# Predictions of a model fitted to DFT

compound & method & remark & conduction band offset ΔEc (positive if lower in the first layer) [eV] \\
\hline
AlAs0.375P0.625/In0.0625Al0.9375P on Si0.25Ge0.75(001) & ML-HSE06 + SOC & this method failed a lab check & -0.09 \\
In0.5625Al0.4375As0.9375P0.0625/In0.6875Ga0.3125As0.75Sb0.25 (substrate: InP(001)) & ML-HSE06 + SOC & this method failed a lab check & -0.47 \\
Si0.28125Ge0.65625Sn0.0625/SiGe (Ge content 81.25%) (substrate: GaAs(110)) & ML-HSE06 + SOC & this method failed a lab check & 0.03 \\
Hg0.375Cd0.125Mg0.5Te/CdTe on CdSe0.5Te0.5(001) & ML-HSE06 + SOC & this method failed a lab check & 0.06 \\
MgSeTe (Te content 12.5%)/In0.3125Al0.25Ga0.4375P (substrate: AlAs0.6875Sb0.3125(110)) & ML-HSE06 + SOC & this method failed a lab check & -0.38 \\
GaN/InAlN (In content 12.5%) (substrate: In0.0625Al0.9375N(0001)) & ML-HSE06 + SOC & this method failed a lab check & 0.60 \\
InGaAs (In content 56.25%)/AlInAs (Al content 56.25%) (substrate: Hg0.1875Mg0.8125Se(001)) & ML-HSE06 + SOC & this method failed a lab check & 0.65 \\
CdSeTe (Te content 87.5%)/MgTe (substrate: MgTe(001)) & ML-HSE06 + SOC & this method failed a lab check & 1.18 \\
SiGe (Ge content 3.125%)/Si (substrate: Si0.0625Ge0.9375(110)) & ML-HSE06 + SOC & this method failed a lab check & -0.01 \\
AlGaN (Al content 18.75%)/InGaN (In content 18.75%) (substrate: GaN(10−10)) & ML-HSE06 + SOC & this method failed a lab check & -0.65 \\
In0.1875Al0.8125As0.8125Sb0.1875/AlAs (substrate: Al0.6875Ga0.3125P0.625Sb0.375(110)) & ML-HSE06 + SOC & this method failed a lab check & 0.04 \\
InP/In0.3125Al0.6875As0.9375P0.0625 on InP(110) & ML-HSE06 + SOC & this method failed a lab check & 0.42 \\